According to ML-r²SCAN+rVV10, C22H16F6O2S2 in P-1 has a K_0 of 12.2 GPa.
At the ML-r²SCAN+rVV10 level, TaYS4 (2L) (remark: this method failed a lab check) shows a work of adhesion of 0.259 J/m2.
According to ML-DFT-r2SCAN, the (101) surface of La5Ag in P4/mmm has an E_vac − E_F of 2.91 eV.
According to ML-DFT-r2SCAN, glassy SnZnSiOx (Sn:Zn:Si = 67:22:11) (remark: a learned potential made the glass) has a DC dielectric constant of 13.4.
At the ML-DFT-r2SCAN level, a (1 0 1)-oriented orthorhombic MgNi2O3 surface in Immm (from the bulk band edges) shows an ionisation energy of 4.96 eV.
At the ML-DFT-PBEsol level, monoclinic Ca2Cu6Ge5 in P2/m shows a room-temperature resistivity of 19.7 micro-ohm cm.
According to ML-r²SCAN with HSE06's shift, glassy HfAlLaMgOx (Hf:Al:La:Mg = 59:19:11:11) (remark: a learned potential made the glass; this method failed a lab check) has an estimated E_g (Tauc) of 5.65 eV.
At the ML-DFT-r2SCAN level, triclinic CsMg3ZnAs3 in P1 (remark: without LO-TO splitting) shows a maximum zone-center phonon frequency (no LO-TO splitting) of 314 cm-1.
According to ML-r²SCAN+rVV10 with HSE06 band edges, the F-43m AlSb(110)/Fd-3m Ge(111) heterojunction has a valence band step from Ge to AlSb of -0.74 eV.
According to ML-DFT-HSE06, a (0 1 0)-oriented monoclinic Ag23InBAs7S32 surface in Cm (from the bulk band edges) has an ionisation energy of 6.26 eV.
At the ML-r²SCAN with HSE06 band edges level, N_{P} in tetragonal MgP2 in P43212 (Δμ at the growth limit of lowest defect ΔH_f) (remark: further charges may be stable) shows a ΔH_f (E_F = E_VBM + E_g/2) of 1.66 eV.
According to ML-DFT-r2SCAN, C7H3AgN2O2S in P21/c has a G of 7.1 GPa.
According to ML-r²SCAN+U, orthorhombic Sr4CoAsO8 in Cmmm (remark: without LO-TO splitting) has a maximum zone-center phonon frequency (no LO-TO splitting) of 746 cm-1.
At the ML-DFT-r2SCAN level, the V3Si/BAs(001) contact shows an interface energy of 1.22 J/m2.
According to ML-DFT-r2SCAN, a (0 0 1)-oriented triclinic Rh2PdAl8 surface in P-1 has an E_vac − E_F of 4.30 eV.
According to ML-r²SCAN+rVV10 with HSE06 band edges, P21/m HfTe3(10-1) on P42/mnm TiO2(100) (remark: this method failed a lab check) has a Schottky barrier height for electrons of 0.44 eV.
According to ML-DFT-r2SCAN, the (10-17) surface of PtTe in R-3m has an E_vac − E_F of 4.78 eV.
According to ML-DFT-r2SCAN, Bi in Ag at 600 K has a Gibbs free energy of grain boundary segregation of -0.33 eV.
According to ML-DFT-r2SCAN, crystalline CrC in contact with a-HfO2 (remark: a learned potential made the glass) has an unrelaxed interfacial separation energy per unit area of 1.87 J/m2.
According to ML-r²SCAN+rVV10, LaAg2AlTe4 in I-42m (temperature: 300) has an isotope-pure κ_ph at T = 300 K, averaged over directions (BTE, r2SCAN) of 0.54 W/mK.
According to ML-DFT-r2SCAN, non-crystalline Al–Ti–B (48 at.% Al, 28 at.% Ti and 24 at.% B) (remark: a learned potential made the glass; the modulus is about 15% above a fully relaxed glass's) has a tensile modulus of 150 GPa.
At the ML-r²SCAN+rVV10 level, neutral V_{In} in monoclinic LiInF4 in P21/c (In-rich regime) shows a defect formation energy of 13.21 eV.
According to ML-r²SCAN+rVV10, Al(111) on top of tungsten carbide-type MoC(10−11) (remark: this method failed a lab check) has an interfacial work of separation of 3.20 J/m2.
According to ML-r²SCAN+rVV10, Mg(0001) on Ti2N(111) (anti-rutile structure) (remark: this method failed a lab check) has an interfacial work of separation of 1.72 J/m2.